Output of a DFT surrogate for materials that may not exist (not first-principles results):

Within ML-r2SCAN+rVV10, amorphous (Nb2O5)0.905(TeO2)0.095 (remark: a learned potential made the glass) is found to have a formation energy relative to the pure elements of -2.76 eV/atom.
Within ML-r2SCAN+rVV10, amorphous Ge5Sb76Se19 (remark: a learned potential made the glass) is found to have a formation energy relative to the pure elements of 0.05 eV/atom.